ML estimates for materials that may not exist:

Compound  Symmetry  Theory  Formation energy from the elements [eV atom⁻¹]
OsMoN$_4$H$_2$  Pm  ML-r2SCAN meta-GGA  -0.21
Ba$_2$NbN$_2$  Im$\bar{3}$m  ML-r2SCAN+rVV10  -0.87
CaPdCu  C2/m  ML-r2SCAN meta-GGA  -0.42
Cs$_3$PbCa$_2$F$_9$  P$\bar{3}$m1  ML-r2SCAN meta-GGA  -3.41
Mg$_3$Ir$_5$  Cmmm  ML-r2SCAN meta-GGA  -0.24
Al$_8$SnSb$_3$As$_8$  P1  ML-r2SCAN+rVV10  -0.37
CaV$_4$O$_4$(PO$_4$)$_4$  P$\bar{1}$  ML-r2SCAN+U  -2.56
Mn4Rh3Pd2Hg3  Pmmm  ML-r2SCAN meta-GGA  -0.29